Surrogate-model predictions

- hexagonal gallium nitride, missing Ga atom paired with a C interstitial defect (v_Ga–C_i): ML-predicted HSE06 (remark: shallow levels aren't counted) charge-state transition level (+1/0) referenced to the VBM 1.43 eV
- diamond-cubic Ge in Fd-3m, Al on Ge's site next to Te on Ge's site: estimated HSE06 association energy ((Al_Ge–Te_Ge)[+1] from Al_Ge[−1] + Te_Ge[+2], > 0 is attractive) 0.84 eV